Estimates for ideal, clean interfaces

{"formula": "Pm-3m HfRu(100) on Fm-3m VN(100)", "xc": "ML-estimated r2SCAN+rVV10", "ideal work of separation [J m-2]": 3.68}
{"formula": "I4/mcm Cr5B3(112) on P63/mmc Ti(10-10)", "xc": "ML-estimated r2SCAN+rVV10", "ideal work of separation [J m-2]": 5.53}
{"formula": "Pm-3m HoTl(100) on P63mc GaN(11-20)", "xc": "ML-estimated r2SCAN+rVV10", "remark": "this method failed a lab check: work of separation", "ideal work of separation [J m-2]": 3.04}
{"formula": "hexagonal Zr5Ge3(10-10)/fcc Co(110) stack", "xc": "ML-estimated r2SCAN+rVV10", "ideal work of separation [J m-2]": 3.82}